Surrogate-model predictions

wurtzite GaN (P63mc), one N atom in place of a host Ga atom next to interstitial Co by estimated HSE06 (remark: shallow levels aren't counted) -> distance of the 0/-1 level below the conduction band 0.05 eV
β-Si3N4, complex of sodium on the silicon site and an oxygen atom at an interstitial site by ML-predicted HSE06 (remark: shallow levels aren't counted) -> ε(0/-1) above the valence band maximum 1.19 eV
ferroelectric orthorhombic HfO2, empty O lattice site with As occupying one Hf site as its nearest neighbour by ML-predicted HSE06 -> defect-pair binding energy for As_Hf(-3) + v_O(0) → As_Hf–v_O(-3) 1.77 eV
diamond cubic Si (Fd-3m), complex of one As atom in place of a host Si atom and a single Ag atom replacing Si at nearest-neighbour separation by estimated HSE06 -> binding energy (positive if they attract) (Ag_Si(0) + As_Si(+1) → Ag_Si–As_Si(+1)) 0.59 eV
zinc-blende CdTe, single Sc atom replacing Cd as a nearest neighbour of a single Be interstitial by ML-HSE06 (remark: shallow levels aren't counted) -> +3/+1 thermodynamic level (from VBM) 1.06 eV
alpha-quartz SiO2, Al on Si's site next to O on Si's site by ML-predicted HSE06 -> binding energy associated with Al_Si(-1) + O_Si(0) → Al_Si–O_Si(-1) 0.72 eV
cubic Sc2O3 (Ia-3), substitutional Si on the Sc sublattice beside Ni in place of one Sc atom by ML-HSE06 (remark: shallow levels aren't counted) -> transition level above valence band (+3/+2) 0.08 eV
2H-MoS2 (P63/mmc), nearest-neighbor pair of substitutional Sn on the Mo sublattice and a Ga atom occupying a S site by ML-predicted HSE06 -> binding energy at E_F = the conduction band's bottom -0.33 eV